ML-r2SCAN+rVV10 predicts that amorphous ZnO-SnO₂-In₂O₃-GeO₂ (molar ratio 78.8:13.5:3.6:4.1) (remark: a learned potential made the glass) has an energy of formation ΔEf of -1.62 eV/atom.

ML-r2SCAN+rVV10 predicts that amorphous Si₀.₆₅Mg₀.₂₇B₀.₀₈O₀.₇₃N₀.₆₄ (remark: a learned potential made the glass) has an energy of formation ΔEf of -2.01 eV/atom.

ML-r2SCAN+rVV10 gives amorphous Te₇₇Sn₁₄Ag₉ (remark: a learned potential made the glass) an energy of formation ΔEf of 0.03 eV/atom.

ML-r2SCAN+rVV10 predicts that amorphous Si51Zr20Ti19Mn10 oxide (remark: a learned potential made the glass) has an energy of formation ΔEf of -3.08 eV/atom.

ML-r2SCAN+rVV10 predicts that amorphous Si₀.₈₉H₀.₁₁ (ρ = 2.854 g/cm³) (remark: a learned potential made the glass) has an energy of formation ΔEf of 0.29 eV/atom.

ML-r2SCAN gives amorphous Ga₆₀Ta₁₄Y₁₃Al₁₃ (remark: a learned potential made the glass) an energy of formation ΔEf of -0.19 eV/atom.

ML-r2SCAN+rVV10 predicts that amorphous Hf70Ti25Lu5 oxide (remark: a learned potential made the glass) has an energy of formation ΔEf of -3.64 eV/atom.

ML-r2SCAN+rVV10 gives amorphous Si63Al26La11 oxide (remark: a learned potential made the glass) an energy of formation ΔEf of -3.11 eV/atom.

ML-r2SCAN+rVV10 predicts that amorphous Ge14S51Te17Se18 (remark: a learned potential made the glass) has an energy of formation ΔEf of -0.05 eV/atom.

ML-r2SCAN+rVV10 gives amorphous Se₄₂S₃₈Sn₁₃Te₇ (remark: a learned potential made the glass) an energy of formation ΔEf of -0.03 eV/atom.

ML-r2SCAN+rVV10 predicts that amorphous Al₂O₃-Ta₂O₅-Bi₂O₃ (molar ratio 52:45:3) (remark: a learned potential made the glass) has an energy of formation ΔEf of -3.07 eV/atom.

ML-r2SCAN+rVV10 gives amorphous Ta₂O₅-HfO₂-ZrO₂ (molar ratio 31.6:43.4:25) (remark: a learned potential made the glass) an energy of formation ΔEf of -3.36 eV/atom.

ML-r2SCAN+rVV10 predicts that amorphous Hf70Sc30 oxide (remark: a learned potential made the glass) has an energy of formation ΔEf of -3.76 eV/atom.

ML-r2SCAN+rVV10 gives amorphous SiO₂-B₂O₃-Al₂O₃ (molar ratio 87.6:6.2:6.2) (remark: a learned potential made the glass) an energy of formation ΔEf of -2.93 eV/atom.

ML-r2SCAN+rVV10 gives amorphous SiO₂-La₂O₃-SrO (molar ratio 77.8:11.1:11.1) (remark: a learned potential made the glass) an energy of formation ΔEf of -3.20 eV/atom.

ML-r2SCAN gives amorphous Pt59P37Y4 (remark: a learned potential made the glass) an energy of formation ΔEf of -0.52 eV/atom.

ML-r2SCAN+rVV10 predicts that amorphous Te₇₂Mg₂₂Ag₆ (remark: a learned potential made the glass) has an energy of formation ΔEf of -0.27 eV/atom.

ML-r2SCAN+rVV10 gives amorphous SiO₂-B₂O₃-CaO (molar ratio 45.4:22.7:31.9) (remark: a learned potential made the glass) an energy of formation ΔEf of -2.94 eV/atom.

ML-r2SCAN+rVV10 predicts that amorphous Ge35Te40Se25 (remark: a learned potential made the glass) has an energy of formation ΔEf of -0.03 eV/atom.

ML-r2SCAN+rVV10 gives amorphous B₀.₅Si₀.₅O₀.₄₈N₀.₈₅ (remark: a learned potential made the glass) an energy of formation ΔEf of -1.54 eV/atom.

ML-r2SCAN+rVV10 predicts that amorphous HfO₂-doped SiO₂ (19 mol% HfO₂) (remark: a learned potential made the glass) has an energy of formation ΔEf of -3.08 eV/atom.

ML-r2SCAN+rVV10 gives amorphous In45Sn42Al13 oxide (remark: a learned potential made the glass) an energy of formation ΔEf of -1.94 eV/atom.

ML-r2SCAN+rVV10 gives amorphous In45Sn24Bi21Zn10 oxide (remark: a learned potential made the glass) an energy of formation ΔEf of -1.70 eV/atom.

ML-r2SCAN+rVV10 gives amorphous Zn43Ge35Mo22 oxide (remark: a learned potential made the glass) an energy of formation ΔEf of -1.87 eV/atom.

ML-r2SCAN+rVV10 predicts that amorphous Zr55Ni39La6 oxide (remark: a learned potential made the glass) has an energy of formation ΔEf of -3.13 eV/atom.

ML-r2SCAN+rVV10 gives amorphous Hf25Se43Te32 (remark: a learned potential made the glass) an energy of formation ΔEf of -0.81 eV/atom.

ML-r2SCAN+rVV10 predicts that Si30.8W2.3O63.5N3.3 glass (remark: a learned potential made the glass) has an energy of formation ΔEf of -2.79 eV/atom.

ML-r2SCAN+rVV10 predicts that amorphous Hf₀.₉₆Al₀.₀₄O₁.₁₈N₀.₅₃ (remark: a learned potential made the glass) has an energy of formation ΔEf of -3.06 eV/atom.

ML-r2SCAN+rVV10 gives amorphous Ta₂O₅-HfO₂-TiO₂ (molar ratio 50.4:25.6:24.1) (remark: a learned potential made the glass) an energy of formation ΔEf of -3.17 eV/atom.

ML-r2SCAN+rVV10 gives amorphous Si72B14Ca8La6 oxide (remark: a learned potential made the glass) an energy of formation ΔEf of -2.99 eV/atom.

ML-r2SCAN gives amorphous Co69P16C15 (remark: a learned potential made the glass) an energy of formation ΔEf of 0.06 eV/atom.

ML-r2SCAN predicts that amorphous Co₆₀Se₂₂Sc₁₈ (remark: a learned potential made the glass) has an energy of formation ΔEf of -0.34 eV/atom.